Machine-learning estimates, not calculations

ML-estimated r2SCAN+rVV10 run on hexagonal Ti(0001)/trigonal SrMg2As2(0001) (remark: this method failed a lab check: work of separation) finished: ideal work of separation (W_sep) = 1.77 J/m^2
ML-estimated r2SCAN+rVV10 run on cubic Ir(100)/CrB-type NiB(111) finished: ideal work of separation (W_sep) = 4.94 J/m^2
ML-estimated r2SCAN+rVV10 run on hexagonal Ru2B3(10-12)/body-centered tetragonal Pa(110) finished: ideal work of separation (W_sep) = 5.03 J/m^2
ML-estimated r2SCAN+rVV10 run on hexagonal Hf(10-11)/cubic CsH(100) (remark: this method failed a lab check: work of separation) finished: ideal work of separation (W_sep) = 1 J/m^2
ML-estimated r2SCAN+rVV10 run on Al3Sc(111)/Li2O(110) (remark: this method failed a lab check: a work of adhesion's change between two substrates) finished: separation work = 1.33 J/m^2
ML-estimated r2SCAN+rVV10 run on orthorhombic ZrTe5(010)/cubic ZnSe(111)A (remark: this method failed a lab check: work of separation) finished: ideal work of separation (W_sep) = 0.27 J/m^2
ML-estimated r2SCAN+rVV10 run on R-3m Sb(01-15) on P63mc CdSe(10-10) (remark: this method failed a lab check: work of separation) finished: ideal work of separation (W_sep) = 0.44 J/m^2
ML-estimated r2SCAN+rVV10 run on hexagonal PtSb(10-10)/cubic ZrRu(111) finished: ideal work of separation (W_sep) = 3.3 J/m^2
ML-estimated r2SCAN+rVV10 run on hexagonal ZrB2(0001)/cubic Ni3Ge(111) finished: ideal work of separation (W_sep) = 4.75 J/m^2
ML-estimated r2SCAN+rVV10 run on cubic ScSb(100)/orthorhombic Zr3AlN(001) finished: ideal work of separation (W_sep) = 2.05 J/m^2
ML-estimated r2SCAN+rVV10 run on I-42m NiSi3P4(100) on I4/mmm BaO2(001) finished: ideal work of separation (W_sep) = 1.6 J/m^2
ML-estimated r2SCAN+rVV10 run on antifluorite Rh2P(100)/monoclinic HfSe3(001) (remark: this method failed a lab check: work of separation) finished: ideal work of separation (W_sep) = 1.96 J/m^2
ML-estimated r2SCAN+rVV10 run on Fm-3m Ni(110) on P63/mmc Zn(0001) finished: ideal work of separation (W_sep) = 3.6 J/m^2
ML-estimated r2SCAN+rVV10 run on Cc Cu2SiS3(010) on P42/nmc HfO2(100) finished: ideal work of separation (W_sep) = 1.64 J/m^2
ML-estimated r2SCAN+rVV10 run on tetragonal Sr4P2O(001)/trigonal La2O3(0001) finished: ideal work of separation (W_sep) = 0.82 J/m^2
ML-estimated r2SCAN+rVV10 run on tetragonal Ta5Ge3(110)/cubic FeNi3(100) finished: ideal work of separation (W_sep) = 5.1 J/m^2